Estimates for ideal, clean interfaces

ML-r2SCAN+rVV10 gives Sc(0001) on In2O3(01−12) (corundum structure) (remark: this method failed a lab check: a work of adhesion's change between two substrates) an interfacial work of separation of 5.57 J/m^2.
ML-r2SCAN+rVV10 predicts that chalcopyrite ZnSnSb2(110) covered by tetragonal V8N(110) (remark: this method failed a lab check: work of separation) has an interfacial work of separation of 3.02 J/m^2.
ML-r2SCAN+rVV10 predicts that Fm-3m Au(111) on R-3 Mo3Te4(01-12) has an interfacial work of separation of 0.89 J/m^2.
ML-r2SCAN+rVV10 gives orthorhombic Hf3AlN(010) covered by B2 YAg(111) an interfacial work of separation of 3.06 J/m^2.
ML-r2SCAN+rVV10 predicts that ZrSi(210) covered by RuAl(110) (remark: this method has passed no lab check, and failed one on pairs that react) has an interfacial work of separation of 3.67 J/m^2.
ML-r2SCAN+rVV10 gives hexagonal Ru7B3(0001) covered by cubic Nb3Ge(111) an interfacial work of separation of 5.77 J/m^2.
ML-r2SCAN+rVV10 predicts that P42/mnm MgH2(100) on Fm-3m SnTe(111) has an interfacial work of separation of 0.32 J/m^2.
ML-r2SCAN+rVV10 gives rhombohedral InF3(01-12) covered by AuCu3-type TmIn3(110) (remark: this method failed a lab check: work of separation) an interfacial work of separation of 2.08 J/m^2.
ML-r2SCAN+rVV10 gives R-3m NaScO2(10-11) on I-42m Cu2HgSiTe4(103) an interfacial work of separation of 0.84 J/m^2.
ML-r2SCAN+rVV10 gives perovskite YCrO3(100) covered by orthorhombic Gd3NbO7(100) an interfacial work of separation of 2.22 J/m^2.
ML-r2SCAN+rVV10 gives tetragonal La2Pd2O5(100) covered by rhombohedral As(0001) (remark: this method failed a lab check: work of separation) an interfacial work of separation of 0.63 J/m^2.
ML-r2SCAN+rVV10 gives orthorhombic BeSiN2(100) covered by orthorhombic As2SO6(001) an interfacial work of separation of 1.19 J/m^2.
ML-r2SCAN+rVV10 gives delafossite CuCrO2(1-102) covered by tetragonal Zr2Si(001) (remark: this method failed a lab check: work of separation) an interfacial work of separation of 2.77 J/m^2.
ML-r2SCAN+rVV10 gives cubic Ir3Ge7(100) covered by orthorhombic ZrSi(010) an interfacial work of separation of 2.3 J/m^2.
ML-r2SCAN+rVV10 gives orthorhombic CsCuO(110) covered by fluorite CaF2(111) an interfacial work of separation of 0.23 J/m^2.
ML-r2SCAN+rVV10 predicts that I4/m Ta4N5(100) on Pnma Ni3B(010) has an interfacial work of separation of 3.47 J/m^2.
ML-r2SCAN+rVV10 gives Pm-3m PrMg(100) on P63/mmc Ta2AlC(0001) an interfacial work of separation of 3.01 J/m^2.
ML-r2SCAN+rVV10 predicts that fcc Pt(111) covered by antifluorite Rh2P(110) has an interfacial work of separation of 3.4 J/m^2.
ML-r2SCAN+rVV10 predicts that cubic TaIr3(100) covered by orthorhombic ZrSi(001) has an interfacial work of separation of 4.93 J/m^2.
ML-r2SCAN+rVV10 predicts that orthorhombic SiSe2(010) covered by cubic GaSb(110) has an interfacial work of separation of 0.19 J/m^2.
ML-r2SCAN+rVV10 predicts that hexagonal ScB2(11-20) covered by tetragonal Sn(100) has an interfacial work of separation of 2.24 J/m^2.
ML-r2SCAN+rVV10 gives L21 Co2FeAl(111) covered by hexagonal Ru(10-11) an interfacial work of separation of 4.9 J/m^2.
ML-r2SCAN+rVV10 gives MAX-phase Ti2AlN(0001) covered by rhombohedral Ti8C5(01-15) an interfacial work of separation of 3.17 J/m^2.
ML-r2SCAN+rVV10 predicts that monoclinic InTaO4(110) covered by c-BN(110) has an interfacial work of separation of 1.93 J/m^2.
ML-r2SCAN+rVV10 predicts that SnO(001) covered by Tl(0001) (remark: this method failed a lab check: a work of adhesion's change between two substrates) has an interfacial work of separation of 0.4 J/m^2.
ML-r2SCAN+rVV10 predicts that Pnnm Pd2B(010) on I41md NbP(103) has an interfacial work of separation of 2.32 J/m^2.
ML-r2SCAN+rVV10 gives orthorhombic P(010) covered by orthorhombic YGe(001) (remark: this method failed a lab check: work of separation) an interfacial work of separation of 1 J/m^2.
ML-r2SCAN+rVV10 gives tetragonal VNi3(001) covered by tetragonal Mo2B(001) an interfacial work of separation of 6.39 J/m^2.
ML-r2SCAN+rVV10 predicts that tetragonal Ga2AsP(112) [zincblende (110)] covered by trigonal Ta2C(0001) (remark: this method failed a lab check: work of separation) has an interfacial work of separation of 3.16 J/m^2.
ML-r2SCAN+rVV10 gives α-Pt2Si(101) covered by AlB2-type YSi2(11-20) an interfacial work of separation of 2.82 J/m^2.
ML-r2SCAN+rVV10 gives Cmcm YSi(001) on P63/mmc Hf(10-10) an interfacial work of separation of 3.03 J/m^2.
ML-r2SCAN+rVV10 gives hexagonal ZrB2(0001) covered by bcc Ta(110) an interfacial work of separation of 6.22 J/m^2.